Properties predicted by machine learning for possibly hypothetical materials

monoclinic MgCuMo₂Ir₂O₁₂ (No. 15) / ML-r2SCAN+U / magnetisation: 0.052 T
orthorhombic zirconium phosphide (ZrP₂) (No. 62) / ML-r²SCAN / elastic constant (C13): 71 GPa
Ni13Ge3As2P2 (R3m) / ML-r²SCAN / resistivity times mean free path: 16.3 ×10⁻¹⁶ Ω m²
CoO(SO4) (C2/c) / ML-r2SCAN+U / net magnetic moment: 0.001 μB per atom
GeS2 (C2/m) / ML-r2SCAN+rVV10 / distance to the next valence band: 0.202 eV
Sr4NiTaO8 (Cmmm) / ML-r2SCAN+U / vibrational free energy (200 K): 40.2 meV/atom
Pm-3m TiRu(100) on Pmc21 AlInN2(010) [wurtzite (10-10)] / ML-r2SCAN+rVV10 with HSE06 band edges (remark: this method failed a lab check) / hole barrier: 2.11 eV
tetragonal intermetallic Rh₃CuMg₂ (No. 123) / ML-r²SCAN / lowest plasma frequency: 4.71 eV
rhombohedral intermetallic Ti₇Co₆ (No. 166) / ML-r²SCAN / hydrostatic bulk modulus: 159 GPa
tetragonal intermetallic RhSn₃ (No. 139) / ML-r²SCAN / interband ε2 (0.75 eV): 47.0
triclinic Gd₄Si₃O₁₂ (No. 2) / ML-r²SCAN / Young's modulus: 147 GPa
orthorhombic intermetallic Sr₂AgBa₂ (No. 71) / ML-r²SCAN / elastic constant (C33): 24 GPa
tetragonal calcium magnesium nitride (CaMg₂N₂) (No. 139) / ML-r2SCAN shifted to the HSE06 gap / refractive index at 589 nm: 2.42
orthorhombic intermetallic CaAg₅In₇ (No. 44) / ML-r²SCAN / rms Fermi velocity: 8.2 ×10⁵ m/s
Fm-3m Al(111) on Pm-3m RbGeI3(110) / ML-r2SCAN+rVV10 / shortest distance across: 2.70 Å
(111)-oriented cubic HfOSe surface (No. 198), from the bulk band edges / ML-HSE / electron affinity: 3.60 eV